Machine-learning estimates, not calculations

crystal, method, remark, work of separation [J/m²]
ZrMo2(111)/Ge(111), ML-r2SCAN+rVV10, this method failed a lab check: work of separation, 3.14